Estimates, from a fitted model

Columns: ML-estimated formation enthalpy [eV/atom]; ML-estimated Debye characteristic temperature [K]; ML-estimated thermal conductivity κ [W/(m K)]; ML-estimated rigidity [GPa]
KCsF2 (potassium cesium fluoride): -2.92 230 1.23 13.4
K2S3C: -0.84 210 1.31 6.8
I5KSn2: -0.78 120 0.416 7.5
Ba4Pb3O9 (barium lead oxide): -2.09 290 1.78 43.1
Ge7Se10: -0.32 180 1.78 12.6
YIO: -3.02 220 3.53 23.6
SbF5: -2.26 230 2.57 14.5
DyO2 [Fm-3m]: -3.31 410 6.1 77
LiLaNiF6 (lithium lanthanum nickel fluoride): -3.40 400 2.55 35.8
MgWSe4 (magnesium tungsten selenide): -0.66 200 1.91 19.4
Er0.4Ga1.6O3 (erbium gallium oxide) [C2/m, No. 12]: -2.61 490 6.9 71
ZrN0.504O0.056: -1.56 410 14.5 87
DyO24Sc15 [C2, No. 5]: -3.94 650 8.1 87
NaGaF4 (sodium gallium fluoride) [Cmcm, No. 63]: -3.01 380 3.96 25.8
Si19Mg14: -0.06 470 7.6 32.8
MgHg2Te6Se3: -0.24 160 0.57 14.4
Rb2TeF6 [Fm-3m]: -2.55 180 0.77 9.3
SrBeF4 (strontium beryllium fluoride) [I4/mcm, No. 140]: -3.95 390 2.97 29.5
Si2Pt3C5: 0.12 370 24.3 82
NaRb2YCl6 (sodium rubidium yttrium chloride): -2.45 210 0.95 10.6
ZnIn4S7 (zinc indium sulfide): -0.76 260 2.40 24.4
Sn-Au compound SnAu2: -0.12 160 27.6 23.7
Pt4Ge (platinum germanide): -0.25 220 11.8 61
DyTc3TeO9F4: -2.09 250 1.68 19.7